- amorphous (In2O3)0.231(Ga2O3)0.168(SnO2)0.308(ZnO)0.294: ML-DFT (r2SCAN) (remark: a learned potential made the glass) static dielectric constant 14.5
- CaLaCuTe3 (Cmcm), at 300 K: ML-r²SCAN+rVV10 isotopically pure lattice thermal conductivity 1.25 W/(m K)
- B2 Ca1 O10 P2 Sn1 (No. 14): ML-DFT (r2SCAN) shear modulus 40.4 GPa
- Au2 Hf5 Np5 Sb2 V2 (No. 156): ML-DFT (r2SCAN) bulk modulus 93 GPa
- (001)-oriented Mg3 S4 Zn1 surface (No. 121): an ML model of the study of adsorption in HSE06 (starting from r²SCAN+rVV10's structures) adsorption energy of S by HSE06 0.78 eV
- Fe1 Sc1 Zn1 (No. 189): ML-DFT (r2SCAN) plasma frequency 2.50 eV
- (110)-oriented F8 Ir1 Pb2 surface (No. 12), from the bulk band edges: ML-DFT (r2SCAN) ionization potential 6.26 eV
- O3 Rb1 Ta1 (No. 12), Ba_Rb, under the most favorable growth conditions for the defect: ML-r²SCAN with HSE06 band edges (remark: further charges may be stable) formation energy with Fermi level in mid gap -1.20 eV